Estimated by a model fitted to DFT

Formula & Theory & Remark & W$_{sep}$ [J/m2] \\
\hline
Y$_{3}$TaO$_{7}$(110) with a hexagonal ZnS(10-10) overlayer & ML-estimated r2SCAN+rVV10 & - & 0.95 \\
ScS(100) with a ZrH$_{2}$(101) overlayer & ML-estimated r2SCAN+rVV10 & - & 0.98 \\
K$_{2}$PdCl$_{4}$(100) with a rhombohedral InSe(0001) overlayer & ML-estimated r2SCAN+rVV10 & - & 0.14 \\
Pm-3m AuZn(110) on Cmcm InBr(010) & ML-estimated r2SCAN+rVV10 & this method failed a lab check: work of separation & 0.73 \\